Approximate values from a learned model for possibly hypothetical materials (not first-principles results):

At the ML-r2SCAN level, a neutral arsenic-site vacancy in tetragonal Cr$_{5}$B$_{2}$As [I4/mcm] (As-rich) shows a defect formation energy of 2.96 eV.